{"formula": "W5TcAs12(111) slab", "sg": "P-1", "xc": "ML-r2SCAN", "electron work function [eV]": 4.80}
{"formula": "Ir", "sg": "Im-3m", "case": "dilute Sn solute", "xc": "ML-r2SCAN", "dissolution energy from the elemental solute [eV]": 0.51}
{"formula": "FeNiZr2", "sg": "I41md", "xc": "ML-r2SCAN", "estimated energy gap [eV]": 0.00}
{"formula": "Ba4SrCaGe4S12O2", "sg": "P-1", "xc": "ML-DD-r²SCANH with spin-orbit coupling", "estimated energy gap [eV]": 4.54}
{"formula": "crystalline V3Ta/ZrO2 interface", "xc": "ML-r2SCAN", "remark": "a learned potential made the glass", "unrelaxed work of separation [J/m²]": 4.06}
{"formula": "FeBi2(211) slab", "sg": "I4/mcm", "xc": "ML-r2SCAN", "electron work function [eV]": 4.14}
{"formula": "interface of PbHfxGe1−xO3 (x = 0.25) with BaTixGe1−xO3 (x = 0.25), pseudomorphic on PbTiO3(001)", "xc": "an ML model of a dielectric-dependent hybrid + spin-orbit coupling", "remark": "this method failed a lab check", "valence band step from BaTi0.25Ge0.75O3 to PbHf0.25Ge0.75O3 [eV]": 0.68}
{"formula": "Mg8SiGe3Te4Se12", "sg": "P-1", "case": "(010) surface, from the bulk band edges", "xc": "ML-r²SCAN+rVV10", "valence band maximum below the vacuum level [eV]": 5.84}
{"formula": "Sr6SeS5", "sg": "C2/m", "case": "interstitial Se, in the growth that favours it most", "xc": "ML-r²SCAN+rVV10 with HSE06 band edges", "remark": "further charges may be stable", "defect formation energy at mid-gap [eV]": 2.09}
{"formula": "ML MoS2 covered by LaYO3", "xc": "ML-r²SCAN with hybrid band edges", "remark": "a learned potential made the glass; this method failed a lab check", "electron barrier height [eV]": 3.67}
{"formula": "amorphous Al50Si43Ti7 oxide", "xc": "ML-HSE06", "remark": "a learned potential made the glass", "estimated band gap including tail states [eV]": 4.58}
{"formula": "amorphous Ti24Pb14.1O62", "xc": "ML-r²SCAN+rVV10", "remark": "a learned potential made the glass", "Young's modulus (Y) [GPa]": 66}